Crystal  Theory  Remark  Result
monoclinic LuTaO4(010)/tetragonal XeIF7(110) junction, fit 2  ML-r2SCAN+rVV10 with HSE06 band edges  -  valence band offset of LuTaO4 with respect to XeIF7 1.53 eV
tetragonal LuPO4(100)/rhombohedral KLuS2(0001) junction  ML-r2SCAN+rVV10 with HSE06 band edges  -  valence band offset of LuPO4 with respect to KLuS2 -6.38 eV
zinc-blende ZnTe(110)/rhombohedral RbTmO2(0001) junction  ML-r2SCAN+rVV10 with HSE06 band edges  4f levels left out  valence band offset of ZnTe with respect to RbTmO2 -1.26 eV
cubic SrS(100)/hexagonal BN(0001) junction, fit 2  ML-r2SCAN+rVV10 with HSE06 band edges  -  valence band offset of SrS with respect to BN 1.77 eV
monoclinic As2Te3(001)/ε-GaSe(0001) junction  ML-r2SCAN+rVV10 with HSE06 band edges  -  valence band offset of As2Te3 with respect to GaSe 0.67 eV
orthorhombic LaYO3(100)/cuprite Cu2O(110) junction, fit 2  ML-r2SCAN+rVV10 with HSE06 band edges  -  valence band offset of LaYO3 with respect to Cu2O -2.09 eV
half-Heusler ZrCoBi(110)/orthorhombic AlTaO4(010) junction  ML-r2SCAN+rVV10 with HSE06 band edges  -  valence band offset of ZrCoBi with respect to AlTaO4 3.60 eV
orthorhombic Bi2TeO6(010)/cubic SrTiO3(100) junction, fit 2  ML-r2SCAN+rVV10 with HSE06 band edges  -  valence band offset of Bi2TeO6 with respect to SrTiO3 -0.11 eV
β-PbF2(111)/rhombohedral CdCl2(0001) junction  ML-r2SCAN+rVV10 with HSE06 band edges  -  valence band offset of PbF2 with respect to CdCl2 1.52 eV
P-62m NaO(10-10) on F-43m GaAs(100), fit 2  ML-r2SCAN+rVV10 with HSE06 band edges  -  valence band offset of NaO with respect to GaAs -1.89 eV
palmierite-type Ba3V2O8(0001)/cubic GaAs(111)B junction  ML-r2SCAN+rVV10 with HSE06 band edges  -  valence band offset of Ba3V2O8 with respect to GaAs -3.60 eV
P63/m LaBr3(10-10) on P63/mmc GaSe(0001)  ML-r2SCAN+rVV10 with HSE06 band edges  -  valence band offset of LaBr3 with respect to GaSe -2.29 eV
cubic LuNiSb(110)/cubic LaN(100) junction  ML-r2SCAN+rVV10 with HSE06 band edges  -  valence band offset of LuNiSb with respect to LaN 1.03 eV
tetragonal AlInAs2(112) [zincblende (110)]/orthorhombic Si2N2O(110) junction, fit 2  ML-r2SCAN+rVV10 with HSE06 band edges  -  valence band offset of AlInAs2 with respect to Si2N2O 2.03 eV
pyrochlore Ca2Ta2O7(110)/orthorhombic RuP2(101) junction  ML-r2SCAN+rVV10 with HSE06 band edges  -  valence band offset of Ca2Ta2O7 with respect to RuP2 -1.51 eV
tetragonal AgLaOS(001)/tetragonal CdZnTe2(100) [zincblende (110)] junction  ML-r2SCAN+rVV10 with HSE06 band edges  -  valence band offset of AgLaOS with respect to CdZnTe2 -0.05 eV
tetragonal MgF2(100)/tetragonal CuInS2(103) junction, fit 2  ML-r2SCAN+rVV10 with HSE06 band edges  -  valence band offset of MgF2 with respect to CuInS2 -5.72 eV
cubic ScPtSb(100)/tetragonal InPS4(100) junction  ML-r2SCAN+rVV10 with HSE06 band edges  -  valence band offset of ScPtSb with respect to InPS4 2.23 eV
P-3m1 Cs2PtC2(11-20) on Fm-3m LiBr(100)  ML-r2SCAN+rVV10 with HSE06 band edges  -  valence band offset of Cs2PtC2 with respect to LiBr 3.78 eV
cubic CsH(100)/hexagonal MoTe2(0001) junction  ML-r2SCAN+rVV10 with HSE06 band edges  -  valence band offset of CsH with respect to MoTe2 0.59 eV
cubic Na2Se(110)/orthorhombic Sr2In2O5(100) junction  ML-r2SCAN+rVV10 with HSE06 band edges  -  valence band offset of Na2Se with respect to Sr2In2O5 -0.48 eV
cubic NaCl(110)/cubic SrSe(100) junction  ML-r2SCAN+rVV10 with HSE06 band edges  -  valence band offset of NaCl with respect to SrSe -2.91 eV
trigonal CaMg2N2(10-11)/zircon-type NbBO4(100) junction  ML-r2SCAN+rVV10 with HSE06 band edges  -  valence band offset of CaMg2N2 with respect to NbBO4 3.18 eV
F-43m TiCoSb(110) on Pnma SrZrO3(001)  ML-r2SCAN+rVV10 with HSE06 band edges  -  valence band offset of TiCoSb with respect to SrZrO3 3.56 eV